Surrogate-model predictions

crystal  functional  remark  work of separation [J/m²]
cubic ZnS(111)A with a cubic LiZn(111) overlayer  ML-estimated r²SCAN+rVV10  this method failed a lab check: work of separation  1.2
scheelite-type HfGeO4(001) with a cubic Li2S(111) overlayer  ML-estimated r²SCAN+rVV10  -  0.6
Pd(111) in contact with Co2Si-structured Ni2Si(100)  ML-estimated r²SCAN+rVV10  this method has passed no lab check, and failed one on pairs that react  4
monoclinic ZrS3(001) with an orthorhombic BiVO4(010) overlayer  ML-estimated r²SCAN+rVV10  -  0.2
cubic LaRu2(110) with a cubic Ca(110) overlayer  ML-estimated r²SCAN+rVV10  -  2.2
β-W(111) with a cubic Ti2C(111) overlayer  ML-estimated r²SCAN+rVV10  -  5.2
orthorhombic TiGe2(010) with a tetragonal Ti3Ge(110) overlayer  ML-estimated r²SCAN+rVV10  -  2.8
Pnma SrNbO3(101) on Fm-3m NaBr(100)  ML-estimated r²SCAN+rVV10  this method failed a lab check: work of separation  1
cubic InAs(111)A with a hexagonal AlB2(0001) overlayer  ML-estimated r²SCAN+rVV10  this method failed a lab check: work of separation  1
Ir(001) in contact with thortveitite-structured Y2Si2O7(111)  ML-estimated r²SCAN+rVV10  this method failed a lab check: a work of adhesion's change between two substrates  1.3
hexagonal CrSb(0001) with an α-MoGe2(101) overlayer  ML-estimated r²SCAN+rVV10  -  2.5
CuZn(110) on BN(110) (zinc blende structure)  ML-estimated r²SCAN+rVV10  this method failed its lab check  1.1
rhombohedral KLaO2(10-14) with a cubic LaCd(110) overlayer  ML-estimated r²SCAN+rVV10  this method failed a lab check: work of separation  0.8
Na(110) on IrSi(011) (MnP structure)  ML-estimated r²SCAN+rVV10  this method has passed no lab check, and failed one on pairs that react  1.6
tetragonal MoSi2(001) with a trigonal Sc2C(01-11) overlayer  ML-estimated r²SCAN+rVV10  -  3.9
cubic KCl(100) with a cubic CoSi(100) overlayer  ML-estimated r²SCAN+rVV10  this method failed a lab check: work of separation  0.6
cubic ThN(100) with a cubic Mo3Si(100) overlayer  ML-estimated r²SCAN+rVV10  -  2.7
orthorhombic IrSi(010) with a cubic DyH2(111) overlayer  ML-estimated r²SCAN+rVV10  -  2.7
Cmme Pb2OClF(010) on Pa-3 PtP2(100)  ML-estimated r²SCAN+rVV10  -  0.7
hexagonal AlB2(0001) with a hexagonal NbSe2(0001) overlayer  ML-estimated r²SCAN+rVV10  -  1
Sn(100) on KBr(001) (rock salt structure)  ML-estimated r²SCAN+rVV10  this method failed a lab check: a work of adhesion's change between two substrates  0.3
I41/amd Zr9S2(001) on I4/mmm Ba2ZrS4(001)  ML-estimated r²SCAN+rVV10  this method failed a lab check: work of separation  1.5
trigonal GeO2(10-11) with a δ-Ni2Si(001) overlayer  ML-estimated r²SCAN+rVV10  this method failed a lab check: work of separation  2
Pd(111) in contact with B-ended aluminium diboride-structured TaB2(0001)  ML-estimated r²SCAN+rVV10  this method has passed no lab check, and failed one on pairs that react  3.9
rhombohedral KNdS2(0001) with a trigonal CaZn2P2(0001) overlayer  ML-estimated r²SCAN+rVV10  -  0.4
perovskite SrBiO3(010) with a fcc Au(100) overlayer  ML-estimated r²SCAN+rVV10  this method failed a lab check: work of separation  1.3
hexagonal Cd(0001) with an orthorhombic SrSn(010) overlayer  ML-estimated r²SCAN+rVV10  -  0.9
Fm-3m Au(100) on C2/m TaSb2(20-1)  ML-estimated r²SCAN+rVV10  -  1.7
cubic InSb(110) with a cubic CsPbF3(110) overlayer  ML-estimated r²SCAN+rVV10  -  0.6
cubic Fe(100) with a fcc Au(110) overlayer  ML-estimated r²SCAN+rVV10  -  3.5
rhombohedral RbHoO2(0001) with a hexagonal perovskite Ba5Ta4O15(0001) overlayer  ML-estimated r²SCAN+rVV10  -  0.7
α-V3S(100) with a fcc Cu(111) overlayer  ML-estimated r²SCAN+rVV10  -  2.9